Estimates for ideal, clean interfaces

{"compound": "V-terminated A15-structured V3Si(111)/Al(001) interface", "method": "ML-r2SCAN+rVV10", "remark": "this method has passed no lab check, and failed one on pairs that react", "work of separation (WoS) [J/m2]": 3.59}
{"compound": "film of Pb(100) (Fm-3m) on Li3Sb(100) (Fm-3m)", "method": "ML-r2SCAN+rVV10", "remark": "this method failed a lab check: work of separation", "work of interfacial separation [J/m2]": 0.68}
{"compound": "film of BN(0001) (P63/mmc) on Tm2O2S(0001) (P-3m1)", "method": "ML-r2SCAN+rVV10", "work of interfacial separation [J/m2]": 0.46}
{"compound": "film of Sc5Ge3(0001) (P63/mcm) on ZnSe(111)A (F-43m)", "method": "ML-r2SCAN+rVV10", "remark": "this method failed a lab check: work of separation", "work of interfacial separation [J/m2]": 2.17}
{"compound": "film of W(100) (Pm-3n) on Sb2Te2Se(0001) (R-3m)", "method": "ML-r2SCAN+rVV10", "remark": "this method failed a lab check: work of separation", "work of interfacial separation [J/m2]": 2.36}
{"compound": "γ-LiAlO2-structured LiAlO2(100)/AgMg(110) interface", "method": "ML-r2SCAN+rVV10", "remark": "this method failed a lab check: a work of adhesion's change between two substrates", "work of separation (WoS) [J/m2]": 0.47}
{"compound": "C-terminated antiperovskite-structured Ti3AlC(111)/Rh(001) interface", "method": "ML-r2SCAN+rVV10", "remark": "this method has passed no lab check, and failed one on pairs that react", "work of separation (WoS) [J/m2]": 5.68}
{"compound": "film of Ti2AlN(0001) (P63/mmc) on Fe3C(010) (Pnma)", "method": "ML-r2SCAN+rVV10", "work of interfacial separation [J/m2]": 4.87}
{"compound": "film of RhSi(110) (P213) on W2C(010) (Pbcn)", "method": "ML-r2SCAN+rVV10", "work of interfacial separation [J/m2]": 4.01}
{"compound": "Pm-3m LaPd3(111) on Pm-3m YAg(110)", "method": "ML-r2SCAN+rVV10", "work of interfacial separation [J/m2]": 2.59}
{"compound": "film of Ag3Sn(100) (Pmmn) on Ba3MgNb2O9(0001) (P-3m1)", "method": "ML-r2SCAN+rVV10", "remark": "this method failed a lab check: work of separation", "work of interfacial separation [J/m2]": 1}
{"compound": "film of MoP(10-11) (P-6m2) on Ga(100) (Cmce)", "method": "ML-r2SCAN+rVV10", "work of interfacial separation [J/m2]": 2.45}
{"compound": "Im-3m Fe(110) on P63mc InN(11-20)", "method": "ML-r2SCAN+rVV10", "remark": "this method failed a lab check: work of separation", "work of interfacial separation [J/m2]": 3.17}
{"compound": "Pm-3m RbCaF3(100) on R3m Ga3PO7(11-20)", "method": "ML-r2SCAN+rVV10", "work of interfacial separation [J/m2]": 1.53}
{"compound": "film of FeNi3(111) (Pm-3m) on C(0001) (P63/mmc)", "method": "ML-r2SCAN+rVV10", "work of interfacial separation [J/m2]": 0.55}
{"compound": "film of HoRh(111) (Pm-3m) on Ir(111) (Fm-3m)", "method": "ML-r2SCAN+rVV10", "work of interfacial separation [J/m2]": 4.16}